Estimates, from a fitted model

# ML-estimated bandgap [eV]
LiCuWSe4, 1.6
molybdenum lead tungsten oxide Mo0.8PbW0.2O4 [I41/a], 3.5
cesium potassium sulfide CsKS, 3.2
barium tantalum niobium oxide Ba1.88Ta14.85Nb0.15O32, 0.25
CdSi0.94Sn0.06As2, 1.5
barium mercury telluride BaHgTe2, 1.1
Si0.25Ge0.75O2, 5.7
BaHgS0.1Se1.9, 1.6